Al3VSnS8 (R-3m) | ML-HSE06 | estimated band gap 1.03 eV
TaMnIrZn (I-4m2, tetragonal), (112) face | ML-r²SCAN | work function 4.46 eV